Estimated by a model fitted to DFT

ML-estimated HSE06 gives a complex of substitutional Be on the In site and Sr on the Ga sublattice at nearest-neighbour separation in CuAu-I ordered InGaAs2 (an ordered alloy) a binding energy with the Fermi level at mid-gap of 0.25 eV.
ML-predicted HSE06 predicts that the 1NN complex of the Sn-on-Ga substitution with an interstitial Ga atom in β-Ga2O3 has a binding energy (positive if they attract) (Sn_Ga(+1) + Ga_i(+1) + 2 e⁻ → Sn_Ga–Ga_i(0)) of -0.23 eV.
ML-estimated HSE06 predicts that a V_Zr vacancy beside Na in place of one Zr atom in monoclinic ZrO2 in P21/c has a reaction energy gain for Na_Zr(-3) + v_Zr(0) → Na_Zr–v_Zr(-3) of 0.92 eV.
estimated HSE06 gives the As_Zn-Lu_Zn complex in wurtzite ZnO in P63mc a E_B (neutral) of -0.22 eV.
surrogate HSE06 predicts that Hf replacing a Ga atom next to a Ga interstitial in wurtzite GaN has a stabilization energy of the pair in Hf_Ga(+1) + Ga_i(+1) + 2 e⁻ → Hf_Ga–Ga_i(0) of 0.65 eV.
estimated HSE06 predicts that the nearest-neighbour configuration of F substituting for O and Si at a site normally held by Hf in HfZrO4 in Pc (an ordered alloy) has a binding energy (positive if they attract) (between neutral defects) of 0.8 eV.
estimated HSE06 gives a complex of C at a site normally held by O and one Re atom in place of a host Hf atom at nearest-neighbour separation in m-HfO2 a pair binding energy (C_O(+6) + Re_Hf(+2) → C_O–Re_Hf(+8)) of -2.4 eV.
ML-estimated HSE06 gives a complex of Se at a S site and a Li atom at an interstitial site in bulk 2H-MoS2 a binding energy of the +1 complex of -0.08 eV.
ML-estimated HSE06 predicts that vanadium (V, which isn't a vacancy) on C's site next to a vacancy of C in C in Fd-3m has an E_bind (n-type limit, EF = Ec, positive means attraction) of 7.78 eV.
ML-HSE06 predicts that As on Ge's site next to interstitial Cr in diamond-cubic Ge has a binding energy of the neutral pair of 0.26 eV.
estimated HSE06 gives a complex of a Bi_Si substitution and a copper atom at an interstitial site in silicon a pair binding energy at total charge 0 of 0.31 eV.
ML-estimated HSE06 gives Re on the Ti site paired with interstitial K in rutile TiO2 in P42/mnm a binding energy associated with Re_Ti(+3) + K_i(+1) → Re_Ti–K_i(+4) of -0.03 eV.
surrogate HSE06 gives Hf substituting for Y in the first coordination shell of As occupying one O site in bixbyite Y2O3 a neutral binding energy of 3.27 eV.
ML-HSE06 gives the nearest-neighbour configuration of P substituting for In and one Na atom in place of a host In atom in zinc-blende InP in F-43m a binding energy for E_F pinned at the conduction band's bottom of 0.76 eV.
estimated HSE06 predicts that the Sc_In-H_i complex in bixbyite In2O3 has a binding energy for all-neutral constituents of 0.17 eV.
ML-HSE06 gives a complex of a vacancy on the O sublattice and an extra Na atom between lattice sites at nearest-neighbour separation in zircon, ZrSiO4 a binding energy for E_F pinned at the valence band's top of -0.28 eV.
surrogate HSE06 gives substitutional Sb on the Al sublattice beside Hf in place of one Al atom in wurtzite AlN in P63mc a reaction energy gain for Hf_Al(0) + Sb_Al(-2) → Hf_Al–Sb_Al(-2) of 1.54 eV.
ML-estimated HSE06 predicts that one Ag atom in place of a host Ca atom paired with one Si atom in place of a host Ca atom at nearest-neighbour distance in fluorite CaF2 has a binding energy (positive if they attract) (Ag_Ca(-1) + Si_Ca(-1) → Ag_Ca–Si_Ca(-2)) of 0.34 eV.
ML-estimated HSE06 predicts that the 1NN complex of an interstitial H atom with a single Be interstitial in alpha-Al2O3 in R-3c has a binding energy of the pair in charge state +1 of 2.78 eV.
surrogate HSE06 gives the Ta_Cd-V_Te pair in zinc-blende CdTe in F-43m a binding energy with pair and constituents neutral of 0.18 eV.
surrogate HSE06 gives Ti on the Si sublattice as a nearest neighbour of one Ti atom in place of a host Si atom in 4H-SiC in P63mc a fixed-charge binding energy (q = 0) of 0.11 eV.
ML-HSE06 predicts that Ag on Sn's site next to Re on Sn's site in alpha-SnO in P4/nmm has a binding energy (attraction positive) for Ag_Sn(-1) + Re_Sn(+3) → Ag_Sn–Re_Sn(+2) of 0.86 eV.
estimated HSE06 predicts that Cd on B's site next to O on N's site in BN in F-43m has a binding energy (positive if they attract) (Cd_B(0) + O_N(+1) → Cd_B–O_N(+1)) of 1.39 eV.
ML-predicted HSE06 predicts that the Ni_Ge-O_i pair in zinc-blende SiGe (an ordered alloy) has a fixed-charge binding energy (q = -1) of 0.68 eV.